Machine-learning estimates, not calculations

- hexagonal C(0001)/cubic ZnSe2(110) stack: estimated r²SCAN+rVV10 (remark: this method failed a lab check: work of separation) work per unit area to separate the interface into two free surfaces 0.2 J/m^2
- Pm-3m FeNi3(100) on I4mm BaSrTi2O6(110) [perovskite (100)]: estimated r²SCAN+rVV10 (remark: this method failed a lab check: work of separation) work per unit area to separate the interface into two free surfaces 2.4 J/m^2
- P63/mmc V2AlC(0001) on P-3m1 CaMg2Sb2(0001): estimated r²SCAN+rVV10 (remark: this method failed a lab check: work of separation) work per unit area to separate the interface into two free surfaces 2.2 J/m^2
- C2/m Hf2Te(100) on Fm-3m Cu(110): estimated r²SCAN+rVV10 work per unit area to separate the interface into two free surfaces 2.3 J/m^2
- rocksaline MgMoN2(0001)/rhombohedral ZrCl2(0001) stack: estimated r²SCAN+rVV10 work per unit area to separate the interface into two free surfaces 0.5 J/m^2
- WC-type MoP(10-11)/hexagonal NbN(10-10) stack: estimated r²SCAN+rVV10 work per unit area to separate the interface into two free surfaces 2.6 J/m^2
- Pnma Ir3Si4(100) on R-3m RbHoSe2(0001): estimated r²SCAN+rVV10 (remark: this method failed a lab check: work of separation) work per unit area to separate the interface into two free surfaces 0.3 J/m^2
- cubic FeCo(110)/trigonal BaMg2Sb2(0001) stack: estimated r²SCAN+rVV10 (remark: this method failed a lab check: work of separation) work per unit area to separate the interface into two free surfaces 1.8 J/m^2
- cubic LaS(100)/hexagonal InN(10-10) stack: estimated r²SCAN+rVV10 (remark: this method failed a lab check: work of separation) work per unit area to separate the interface into two free surfaces 1.7 J/m^2
- A15 Nb3Te(110)/hexagonal Pt2B(0001) stack: estimated r²SCAN+rVV10 work per unit area to separate the interface into two free surfaces 4.7 J/m^2
- C15 ScNi2(111)/B2 PrMg(111) stack: estimated r²SCAN+rVV10 work per unit area to separate the interface into two free surfaces 2.8 J/m^2
- Td-WTe2(001)/zircon-type TbAsO4(100) stack: estimated r²SCAN+rVV10 (remark: this method failed a lab check: work of separation) work per unit area to separate the interface into two free surfaces 0.3 J/m^2
- L12 ThRh3(110)/cubic Sc4C3(110) stack: estimated r²SCAN+rVV10 (remark: this method failed a lab check: work of separation) work per unit area to separate the interface into two free surfaces 3.9 J/m^2
- R-3m Bi2Te3(0001) on Pm-3m SrTiO3(110): estimated r²SCAN+rVV10 work per unit area to separate the interface into two free surfaces 0.3 J/m^2
- tetragonal CuAu(001)/tetragonal HgI2(001) stack: estimated r²SCAN+rVV10 (remark: this method failed a lab check: work of separation) work per unit area to separate the interface into two free surfaces 1.3 J/m^2
- Fm-3m PrH2(110) on Ia-3 Dy2O3(110): estimated r²SCAN+rVV10 (remark: this method failed a lab check: work of separation) work per unit area to separate the interface into two free surfaces 1.9 J/m^2
- Immm Nb3B4(001) on I4/mmm CaO2(001): estimated r²SCAN+rVV10 (remark: this method failed a lab check: work of separation) work per unit area to separate the interface into two free surfaces 6.7 J/m^2
- tetragonal WSi2(101)/rhombohedral TlBiS2(10-11) stack: estimated r²SCAN+rVV10 (remark: this method failed a lab check: work of separation) work per unit area to separate the interface into two free surfaces 1.3 J/m^2
- P63/mmc WS2(0001) on I-42d AgInSe2(103): estimated r²SCAN+rVV10 work per unit area to separate the interface into two free surfaces 0.2 J/m^2
- C15 MgCu2(100)/rhombohedral Al2O3(01-12) stack: estimated r²SCAN+rVV10 (remark: this method failed a lab check: work of separation) work per unit area to separate the interface into two free surfaces 1.5 J/m^2
- marcasite-type NiSb2(010)/TiSi2(021) [Cmcm] stack: estimated r²SCAN+rVV10 work per unit area to separate the interface into two free surfaces 1.6 J/m^2
- LaInO3(001) covered by K(110): estimated r²SCAN+rVV10 (remark: this method failed a lab check: a work of adhesion's change between two substrates) reversible work per unit area to separate the interface into two free surfaces 1 J/m^2
- tetragonal BaNb4O6(001)/cubic SiC2N4(100) stack: estimated r²SCAN+rVV10 (remark: this method failed a lab check: work of separation) work per unit area to separate the interface into two free surfaces 1.3 J/m^2
- baddeleyite-structured ZrO2(001) covered by Pb(001): estimated r²SCAN+rVV10 (remark: this method failed a lab check: a work of adhesion's change between two substrates) reversible work per unit area to separate the interface into two free surfaces 0.5 J/m^2